These calculated values have been blurred a little, so none is exact.

Approximate HSE06 puts the (+/2+) CTL above the VBM for a pair made of magnesium substituting for silicon and sulfur substituting for carbon in 4H-SiC (remark: at or just beyond a band edge in HSE06) at about 0.5 eV.
The entry for a dicobalt boride (110) (I4/mcm)/cadmium sulfide (10-10) (P63mc) stack (remark: this method failed a lab check: a barrier's change between two metals on one substrate) records the approximate r2SCAN+rVV10 with HSE06 band edges p-type Schottky barrier height as about 1.94 eV.
[approximate r2SCAN] The E(solute at interface) − E(solute in bulk Si0.5Ge0.5) for Si0.5Ge0.5 on (111) Si with Be substitution for either Ge or Si at the interface (1.95×10¹⁴ atoms/cm²) (remark: the alloy is an ordered stand-in) is 0.01 eV.
Using approximate r2SCAN+rVV10 with HSE06 band edges, we find that the valence band step from MoO3 to PbCl2 for the lead chloride (001) (Pnma)/molybdenum trioxide (100) (Pnma) interface is about 2.27 eV.
In the approximate r2SCAN+rVV10 with HSE06 band edges description of the zirconium nitride iodide/MoxW1−xS2 (x = 0.75) vdW heterojunction (remark: this method failed a lab check: barrier for holes), the valence band step from ZrNI to Mo0.75W0.25S2 is -0.74 eV.
At the approximate r2SCAN+rVV10 level, the rigid work of separation for the 1L-h-BN/nickel disilicide (111) interface is about 0.19 J m⁻².
For the three-dimensional migration energy for P_i diffusion in garnet Y3Al5O12 (Ia-3d, singly negative) (remark: In r2SCAN a form with the displaced host atom further from the guest, or the host further rearranged, lies up to 0.3 eV below the lowest compact form), the approximate r2SCAN value is about 0.2 eV.
The approximate r2SCAN result for the barrier to migration in the [0 0 1] direction of Zn_i diffusion in orthorhombic Si2N2O (Cmc21, doubly positive) is 0.39 eV.
For reference, the approximate r2SCAN+rVV10 work of separation for Pt3Sn (111) on top of strontium hafnate (001) (orthorhombic perovskite type) (remark: this method failed a lab check: a work of adhesion's change between two substrates) is about 1.16 J m⁻².
Note on a pair made of fluorine substituting for oxygen and nitrogen substituting for oxygen in quartz (SiO2) (P3221): pair binding energy (positive means attraction) for F_O^- + N_O^- -> (F_O–N_O)^2- with approximate HSE06 is about -0.48 eV.
What does approximate r2SCAN give for the energy at the N site in the second atomic layer of GaN relative to the main interface site of Bi in place of N at the interface of AlN on GaN(0001) (2.85×10¹⁴ per cm²)? about -0.01 eV.
Density functional theory with approximate r2SCAN puts the highest saddle-point energy for solute jumps for Ni migration by the vacancy mechanism in TiSi2 (Fddd, C54, on Ti's site, paired with a vacancy of Ti) at 3.68 eV.
